Estimated by a model fitted to DFT

crystal & functional & remark & work of separation [J/m²] \\
\hline
tetragonal MgF2(101) grown on orthorhombic InS(010) & estimated r2SCAN+rVV10 & - & 0.66 \\
Pm-3m Ti3AlN(110) on Cmc21 BaZnF4(010) & estimated r2SCAN+rVV10 & this method failed a lab check: work of separation & 1.64 \\
body-centered cubic Nb(110) grown on rhombohedral RbTbSe2(10-14) & estimated r2SCAN+rVV10 & this method failed a lab check: work of separation & 1.28 \\
Fm-3m Pt(110) on Pmc21 InGaN2(100) [wurtzite (11-20)] & estimated r2SCAN+rVV10 & this method failed a lab check: work of separation & 2.8 \\
rock-salt NbN(100) grown on trigonal BaMg2Sb2(10-11) & estimated r2SCAN+rVV10 & this method failed a lab check: work of separation & 0.91 \\
tetragonal Mo2B(001) grown on hexagonal Dy(10-10) & estimated r2SCAN+rVV10 & - & 3.68 \\
orthorhombic CoGe2(201) grown on orthorhombic perovskite GdGaO3(001) & estimated r2SCAN+rVV10 & this method failed a lab check: work of separation & 1.15 \\
I4/mmm Pt2Si(101) on P63/mmc PtSb(10-11) & estimated r2SCAN+rVV10 & - & 2.48 \\
MgCu2-type NdPt2(110) grown on fcc Cu(110) & estimated r2SCAN+rVV10 & - & 3.04 \\
TiSi2(010) (Fddd) grown on trigonal AlPO4(0001) & estimated r2SCAN+rVV10 & this method failed a lab check: work of separation & 1.37 \\
orthorhombic BiTi8O7(010) grown on tetragonal AcOBr(001) & estimated r2SCAN+rVV10 & this method failed a lab check: work of separation & 0.33 \\
hexagonal Ta3AlC2(0001) grown on cubic SrO(100) & estimated r2SCAN+rVV10 & this method failed a lab check: work of separation & 1.14 \\
MgCu2-type ScNi2(100) grown on tetragonal Mo5Si3(100) & estimated r2SCAN+rVV10 & - & 4.32 \\
tetragonal Bi2O2Se(103) grown on rhombohedral B6As(10-11) & estimated r2SCAN+rVV10 & - & 1.8 \\
P4/mmm MnPt(101) on R-3m HgIn(10-14) & estimated r2SCAN+rVV10 & - & 2 \\
R32 Ni3S2(10-11) on Pm-3m LaMg(111) & estimated r2SCAN+rVV10 & - & 2.76 \\